Approximate values: calculated results with some random noise added.

Within approximate r2SCAN (Ansatz, unrelaxed), the change in n-type Schottky barrier height for substitutional C on Si site 12 (8 Ti and 1 Si neighbors) in the film of the amorphous Ti₀.₅₀Si₀.₅₀/Si contact (sample 18) comes to 0.0 eV.
Approximate r2SCAN+rVV10 with HSE06 band edges predicts the CBO (CdBr₂ relative to Mo₀.₇₅W₀.₂₅Se₂) for cadmium bromide/Mo₀.₇₅W₀.₂₅Se₂ bilayer to be 0.4 eV.
Result for a substitutional indium impurity at the cadmium site adjacent to a substitutional indium impurity at the cadmium site in cubic CdTe, approximate HSE06 level, E_bind (energy released on pairing) for neutral defects: about -0.1 eV.
The approximate r2SCAN prediction for the activation barrier for 3D migration (upper bound) of S migration by the interstitial mechanism in CaF2 (Fm-3m, fluorite-type, charge -2) (remark: r2SCAN's barrier changed by -0.87 eV from the smaller supercell to the larger, so it may not be converged in the cell's size; In r2SCAN a form with the displaced host atom further from the guest, or the host further rearranged, lies up to 0.8 eV below the lowest compact form; The lowest form's or the saddle's largest moves, in the smaller cell and then in HSE06, add up to over 0.8 Å, so HSE06's value is less sure) is 0.2 eV.
Using approximate HSE06, we find that the E_bind (energy released on pairing) for neutral defects for Si on Hf's site next to Ta on Hf's site in monoclinic HfO2 (P21/c) is about -0.50 eV.
Approximate r2SCAN+rVV10 with HSE06 band edges puts the VBO (InGaSb₂ relative to InGaO₃) for P-4m2 InGaSb2(100) [zincblende (110)] on P63/mmc InGaO3(10-12) at 3.97 eV.
Evaluating the CBO (Si₀.₃₇₅Ge₀.₆₂₅ relative to Si₀.₂₁₈₇₅Ge₀.₇₈₁₂₅) for the interface of Si₀.₂₁₈₇₅Ge₀.₇₈₁₂₅ with Si₀.₃₇₅Ge₀.₆₂₅ grown on Si(001) with approximate HSE06 + SOC gives about -0.04 eV.
Approximate r2SCAN predicts the (0 0 1) in-plane migration barrier for Znᵢ diffusion in tetragonal SnO (doubly positive) to be 0.51 eV.
Note on N in place of Ge or Si at the interface of Si0.5Ge0.5 on Si(111) (1.95×10¹⁴ per cm²) (remark: another sort of site lies lower; the alloy is an ordered stand-in): segregation energy from bulk Si₀.₅Ge₀.₅ with approximate HSE06 is -0.32 eV.
Based on approximate r2SCAN+rVV10 with HSE06 band edges, the CBO (CdSe relative to ZnTe) for P63mc CdSe(0001)A on F-43m ZnTe(111)B is estimated at -1.0 eV.
System: an interfacial Sc impurity occupying the Al, Ga or In site in the In₀.₅Al₀.₅As-on-In₀.₅Ga₀.₅As(001) heterostructure (1.44×10¹⁴ cm⁻²); functional: approximate r2SCAN; segregation energy from bulk In₀.₅Al₀.₅As: -0.02 eV.
This section concerns hexagonal thallium indium disulfide (10-10) grown on orthorhombic antiperovskite Ba₃GeO (010), whose VBO (TlInS₂ relative to Ba₃GeO) in approximate r2SCAN+rVV10 with HSE06 band edges is about -1.03 eV.
The approximate HSE06 value of the E_bind (energy released on pairing) for O_{N}¹⁺ + Va_{N}³⁺ → (O_{N}–Va_{N})⁴⁺ for a substitutional oxygen impurity at the nitrogen site adjacent to a vacant nitrogen site in wurtzite GaN is -1.5 eV.
For a (11-22) grain boundary in Ru with S in hole 2 and its roomy atom taken out, the segregation energy per defect at the approximate r2SCAN level of theory is -1.9 eV.
